formula	functional	remark	work of separation [J/m²]
Mg2CoO2Cl2 bilayer	ML-r²SCAN+rVV10	this method failed a lab check	0.283
bilayer NbNiTe5	ML-r²SCAN+rVV10	this method failed a lab check	0.351
bilayer MoZnTeO6	ML-r²SCAN+rVV10	this method failed a lab check	0.539
bilayer TaReSe4	ML-r²SCAN+rVV10	this method failed a lab check	0.350
bilayer NbNi2Te3	ML-r²SCAN+rVV10	this method failed a lab check	0.357
CoTeSe bilayer	ML-r²SCAN+rVV10	this method failed a lab check	0.725
bilayer Bi2TeS2	ML-r²SCAN+rVV10	this method failed a lab check	0.278
AgGaP2Se6 bilayer	ML-r²SCAN+rVV10	this method failed a lab check	0.266